Approximate values from a learned model for possibly hypothetical materials (not calculations)

formula; space group; case; theory; remark; ionization energy [eV]
Tl6CdI2Br6 (100) surface; No. 225; -; ML-r2SCAN+rVV10; -; 5.8
La2Ti2O7 (111) surface; No. 12; -; ML-r2SCAN+U+rVV10; -; 6.2
Ni6Mo2Sb2O17; R32; (10-10) surface; ML-r2SCAN+U+rVV10; -; 7.0
PrAlSi2O7 (101) surface; No. 14; -; ML-r²SCAN; 4f levels left out; 6.8
ZnTe; P-3m1; (01-12) surface; ML-r2SCAN+rVV10; -; 5.3
La2P4O13 (001) surface; No. 15; -; ML-r²SCAN; -; 7.5
Zn4Ga2Cu2SnS10; P-1; (001) surface; ML-r²SCAN; -; 5.2
Cu2V2O7; Fdd2; (110) surface; ML-r²SCAN; -; 7.7
KBaHgBi (210) surface; No. 216; -; ML-r2SCAN+rVV10; -; 3.0
MgSiCO5 (010) surface; No. 59; -; ML-r2SCAN+rVV10; -; 7.5
SrZn2As2; I4/mmm; (001) surface; ML-r2SCAN+rVV10; -; 2.2
MgV2O4 (105) surface; No. 141; -; ML-r²SCAN; -; 3.7
BaAc2Co2ZrO8 (100) surface; No. 123; -; ML-r²SCAN; -; 3.5
byströmite (MgSb2O6); -; (110) surface; ML-r2SCAN+rVV10; -; 7.7
Li3ScO3 (10-10) surface; No. 148; -; ML-r2SCAN+U; -; 4.7
AgMgInO3 (110) surface; No. 122; -; ML-r²SCAN; -; 5.4
Hf15ZrO32; Im-3m; (100) surface; ML-GGA-PBEsol; -; 6.2
Cu2MgSnTe2Se2 (100) surface; No. 5; -; ML-r²SCAN; -; 5.0
KCuC2 (110) surface; No. 63; -; ML-r²SCAN; -; 2.5
Sr4RuO6; R-3c; (10-10) surface; ML-r²SCAN; -; 2.0
K3Cl2Br (01-11) surface; No. 164; -; ML-r2SCAN+rVV10; -; 6.2
V2O5 (001) surface; No. 12; -; ML-r²SCAN; -; 9.2
C14H10CuN2O8 (211) surface; No. 2; -; ML-r²SCAN; -; 6.0
MgPNS2 (10-10) surface; No. 147; -; ML-r2SCAN+rVV10; -; 6.2